Rough figures, taken from calculations and perturbed at random

| Formula | Space group | System | Functional | Remark | Result |
|---|---|---|---|---|---|
| wurtzite GaN | P6$_{3}$mc, #186 | substitutional zinc impurity at the gallium site complexed with a substitutional carbon impurity at the nitrogen site | approximate DFT-HSE06 | the host may rearrange around C_N(+3) | E$_{bind}$ (E$_{F}$ at the VBM, > 0 is attractive) 3.78 eV |
| wurtzite AlN | - | nitrogen–aluminum divacancy | approximate DFT-HSE06 | v_Al can rearrange into a lower defect | E$_{bind}$ ((Va$_{\mathrm{Al}}$–Va$_{\mathrm{N}}$)$^{-1}$ formed from Va$_{\mathrm{Al}}^{-2}$ + Va$_{\mathrm{N}}^{+1}$, > 0 is attractive) 2.96 eV |
| InGaZnO$_{4}$ | P2/m, #10 | substitutional tin impurity at the indium site complexed with a substitutional hafnium impurity at the indium site, compositionally ordered alloy | approximate DFT-HSE06 | - | E$_{bind}$ (neutral pair from neutral constituents, > 0 is attractive) 0.12 eV |
| o-HfO$_{2}$ | Pca2$_{1}$, #29 | vacant oxygen site complexed with a substitutional fluorine impurity at the oxygen site | approximate DFT-HSE06 | - | E(+3/+2) - E$_{VBM}$ 3.09 eV |
| 4H-SiC | - | hydrogen in an interstitial position complexed with a substitutional chlorine impurity at the carbon site | approximate DFT-HSE06 | - | E$_{bind}$ (E$_{F}$ at midgap, > 0 is attractive) 1.94 eV |
| α-quartz SiO2 | P3221 | Ge on Si's site next to interstitial F | approximate DFT-HSE06 | Ge_Si–F_i(+1) can rearrange into a lower defect; Ge_Si–F_i can rearrange into a lower defect; F_i(+1) can rearrange into a lower defect; F_i can rearrange into a lower defect | E$_{bind}$ (E$_{F}$ at the VBM, > 0 is attractive) 0.19 eV |
| hafnon (HfSiO$_{4}$) | - | silicon antisite on the hafnium site complexed with a substitutional aluminum impurity at the silicon site | approximate DFT-HSE06 | Al_Si–Si_Hf can rearrange into a lower defect | E$_{bind}$ (neutral pair from neutral constituents, > 0 is attractive) 1.45 eV |
| ordered Hf$_{0.5}$Zr$_{0.5}$O$_{2}$ | Pc, #7 | substitutional tungsten impurity at the hafnium site complexed with a substitutional aluminum impurity at the zirconium site, compositionally ordered alloy | approximate DFT-HSE06 | - | E(-2/-3) - E$_{VBM}$ 5.02 eV |
| β-Ga2O3 | C2/m | Si on Ga's site next to interstitial O | approximate DFT-HSE06 | - | E$_{bind}$ ((Si$_{\mathrm{Ga}}$–O$_{\mathrm{i}}$)$^{-1}$ formed from Si$_{\mathrm{Ga}}^{+1}$ + O$_{\mathrm{i}}^{-2}$, > 0 is attractive) 1.46 eV |
| alpha-Al$_{2}$O$_{3}$ | - | vacant oxygen site complexed with a substitutional hafnium impurity at the aluminum site | approximate DFT-HSE06 | - | E$_{bind}$ ((Hf$_{\mathrm{Al}}$–Va$_{\mathrm{O}}$)$^{+1}$ formed from Hf$_{\mathrm{Al}}^{+1}$ + Va$_{\mathrm{O}}^{0}$, > 0 is attractive) 1.27 eV |
| baddeleyite (ZrO$_{2}$) | - | hydrogen in an interstitial position complexed with a vacant oxygen site | approximate DFT-HSE06 | - | E(-1/-2) - E$_{VBM}$ 4.89 eV |
| diamond cubic Si | Fd-3m | Ge on Si's site next to interstitial Cl | approximate DFT-HSE06 | - | E$_{CBM}$ - E(+1/0) -0.1 eV |
| zinc-blende GaSb | F-43m, #216 | gallium antisite on the antimony site complexed with a substitutional beryllium impurity at the gallium site | approximate DFT-HSE06 | - | E$_{bind}$ (E$_{F}$ at midgap, > 0 is attractive) -0.14 eV |
| cubic BAs | F-43m | C on As's site next to C on As's site | approximate DFT-HSE06 | - | E$_{bind}$ (neutral pair from neutral constituents, > 0 is attractive) -0.4 eV |
| bixbyite In$_{2}$O$_{3}$ | - | substitutional molybdenum impurity at the indium site complexed with a substitutional carbon impurity at the oxygen site | approximate DFT-HSE06 | C_O–Mo_In(+6) has rearranged away from the named sites; C_O–Mo_In(+6) may not be converged; the host may rearrange around C_O–Mo_In(+6); a level of C_O–Mo_In may be missing | E(+6/+3) - E$_{VBM}$ 1.32 eV |
| cubic Y2O3 | Ia-3 | N on O's site next to interstitial H | approximate DFT-HSE06 | - | E(+4/+3) - E$_{VBM}$ 0.58 eV |
| hexagonal La$_{2}$O$_{3}$ | P-3m1, #164 | hydrogen in an interstitial position complexed with a substitutional hafnium impurity at the lanthanum site | approximate DFT-HSE06 | - | E(+2/0) - E$_{VBM}$ 3.57 eV |
| GeO$_{2}$ | P3$_{1}$21, #152 | K$_{\mathrm{i}}$ migration, α-quartz, +1 charge state | approximate DFT-r2SCAN | - | migration barrier height along [0 0 1] 0.28 eV |
| bromellite (BeO) | - | substitutional lithium impurity at the beryllium site complexed with a substitutional lithium impurity at the beryllium site | approximate DFT-HSE06 | - | E$_{bind}$ ((Li$_{\mathrm{Be}}$–Li$_{\mathrm{Be}}$)$^{+1}$ formed from Li$_{\mathrm{Be}}^{0}$ + Li$_{\mathrm{Be}}^{+1}$, > 0 is attractive) 0.6 eV |
| 2H-WS2 | P63/mmc | N on S's site next to Ta on W's site | approximate DFT-HSE06 | - | E$_{bind}$ (neutral pair from neutral constituents, > 0 is attractive) 0.46 eV |
| zinc-blende Si$_{0.5}$Ge$_{0.5}$ | - | substitutional phosphorus impurity at the silicon site complexed with a substitutional phosphorus impurity at the silicon site, compositionally ordered alloy | approximate DFT-HSE06 | P_Si–P_Si(+2) can rearrange into a lower defect; P_Si–P_Si can rearrange into a lower defect | E(+2/+1) - E$_{VBM}$ 1.43 eV |
| β-Si3N4 | P63/m | C on N's site next to O on N's site | approximate DFT-HSE06 | C_N–O_N(-1) has rearranged away from the named sites; the host may rearrange around C_N–O_N(-1); C_N–O_N(-2) has rearranged away from the named sites; the host may rearrange around C_N–O_N(-2) | E(-1/-2) - E$_{VBM}$ 4.68 eV |
| rutile SnO2 | P42/mnm | Sn vacancy | approximate DFT-HSE06 | v_Sn(-4) may not be converged; v_Sn can rearrange into a lower defect | E(-3/-4) - E$_{VBM}$ 1.9 eV |